Approximate values from a learned model for known or invented materials (not calculations)

formula	method	remark	work per unit area to separate the interface into two free surfaces [J/m²]
orthorhombic MoO3(100) on top of rhombohedral NaInS2(10-14)	ML-r2SCAN+rVV10	this method failed a lab check	0.33
cubic CdF2(111) on top of rhombohedral FeBO3(0001)	ML-r2SCAN+rVV10	this method failed a lab check	0.88
tetragonal MgF2(101) on top of cubic GaSb(110)	ML-r2SCAN+rVV10	this method failed a lab check	0.27
monoclinic MoO2(010) on top of trigonal SrZn2P2(0001)	ML-r2SCAN+rVV10	this method failed a lab check	0.59
cubic Ca(111) on top of trigonal CaSb2O6(11-20)	ML-r2SCAN+rVV10	this method failed a lab check	4.91
P213 ZrOS(110) on P63mc ZnO(11-20)	ML-r2SCAN+rVV10	this method failed a lab check	1.26
fcc Al(100) on top of antifluorite Mg2Si(110), coincidence cell 2	ML-r2SCAN+rVV10	this method failed a lab check	1.29
hexagonal CrSi2(10-10) on top of tetragonal Ba2ZrO4(110)	ML-r2SCAN+rVV10	this method failed a lab check	1.81
orthorhombic Tl2BeF4(001) on top of rhombohedral Bi2Te3(0001)	ML-r2SCAN+rVV10	this method failed a lab check	0.22
L12 Ni3Si(100) on top of orthorhombic BaZnF4(010)	ML-r2SCAN+rVV10	this method failed a lab check	0.67
P63/mmc Ti2AlC(0001) on I-42d CuGaS2(101)	ML-r2SCAN+rVV10	this method failed a lab check	3.17
trigonal La2O2S(0001) on top of rhombohedral YOF(0001)	ML-r2SCAN+rVV10	this method failed a lab check	1.16